Estimates, from a fitted model

ML-estimated thermal conductivity [W/(m K)]:
Y2I5, 0.88
Nd4Nb2O11, 1.59
SnS1.95Se0.05, 3.71
MgSi0.75Ti0.25O3, 3.82
FeTeO3, 1.97
YBi2Pd2, 13.8
PCoO3, 4.10
tetragonal Tb2Sc (I4/mmm), 8.4
Y3Sb3Mo2Se6O7, 1.59
LaNdTe3, 0.98
ErPtSb, 3.17
Er2.8Ca0.2Al5O12, 6.8
Ca2Cd4InSb5, 1.04
InSiAgS4, 0.84
Na4Cd2Ge3O10, 2.93
Cs6Ho21O34Cl, 1.80
Sr0.06Ba1.94MnP4H6O16, 1.61
Co2Ca0.1Mg0.9O4, 10.1
B2Sn0.96Si0.04S5, 2.84
Zr1.12Ir0.98Sb0.18As0.72, 4.52
CuBiOCl2, 0.79
BaGa2SiSe6, 0.65
KSnBi, 1.98
CeOPSe2, 1.23
ordered CdSiSb1.5P0.5, 2.77
rhombohedral TiMgF6 (R-3), 4.86
AlPrTe3, 0.70
YLiTe2, 1.66
Pt0.97S1.95Te0.05, 36.2
Be0.2Zn0.8Se, 5.0
Cr(BrO)2 (Cc), 1.85
PTeAs, 2.79